Within ML-HSE06, the (201) strontium carbide surface (space group Cmce) (from the bulk band edges) is found to have an ionization potential of 5.42 eV.
Within ML-r²SCAN, TlC3H2Se (space group Cm) is found to have a bulk modulus of 20.6 GPa.
A neutral O vacancy in K2Ag(CO3)2 (space group C2/m) (O-rich) was studied in ML-r²SCAN, where its formation energy equals 2.14 eV.
Ba2GeSb4Se10 (space group Pnma) was studied in ML-r²SCAN and r²SCAN+rVV10, where its electronic permittivity equals 9.7.
Within ML-r²SCAN, the dilute limit of Fe doping in fcc palladium is found to have a heat of solution from its element of -0.81 eV.
LiCu3S2 (space group P-3m1) was studied in ML-r²SCAN, where its predicted band gap equals 1.20 eV.
Within ML-r²SCAN+rVV10, two-layer CaBr2O4 (remark: this method failed a lab check) is found to have a work of separation of 0.364 J/m².
Within ML-r²SCAN, Pd3Ge (space group Immm) is found to have a formation energy of -0.38 eV/atom.